Surrogate-model predictions

According to surrogate r²SCAN+rVV10, F-43m ZnTe(100) on Cmce LaOS(201) has a work of separation of 0.66 J/m².

According to surrogate r²SCAN+rVV10, a Ni₃Si(110)/Nb₃Se₄(101̄0) junction has a work of separation of 2.31 J/m².

According to surrogate r²SCAN+rVV10, an YB₂(101̄1)/ScB₂(101̄1) junction has a work of separation of 2.45 J/m².

According to surrogate r²SCAN+rVV10, a SrIn₂O₄(001)/CuNbO₃(110) junction has a work of separation of 1.23 J/m².